Rough figures, taken from calculations and perturbed at random

polar orthorhombic HfO2, N_O-Si_Hf complex by approximate HSE06 => binding energy associated with N_O(+3) + Si_Hf(0) → N_O–Si_Hf(+3) 2.6 eV
4H-SiC, B on C's site next to a vacancy of Si by approximate HSE06 (remark: B_C–v_Si(0) can rearrange into a lower defect; B_C–v_Si(-1) can rearrange into a lower defect; B_C–v_Si can rearrange into a lower defect) => (0/-1) level measured from the valence band maximum 1.43 eV
wurtzite GaN, complex of a Li_Ga substitution and a Be interstitial by approximate HSE06 (remark: Li_Ga–Be_i(0) can rearrange into a lower defect; Li_Ga–Be_i(0) is lower with its parts further apart; Li_Ga–Be_i can rearrange into a lower defect) => fixed-charge binding energy (q = 0) 3.3 eV
HfZrO4 (space group Pc), C on O's site next to La on Hf's site, an ordered alloy by approximate HSE06 => binding energy (positive if they attract) (C_O(+2) + La_Hf(-1) → C_O–La_Hf(+1)) 0.92 eV
quartz (SiO2) (space group P3221), S_O-S_O pair by approximate HSE06 => transition level above valence band (+2/+1) 2.24 eV
alpha-Al2O3 (space group R-3c), Mg on Al's site next to Zn on Al's site by approximate HSE06 => E_C − ε(-1/-2) 6.06 eV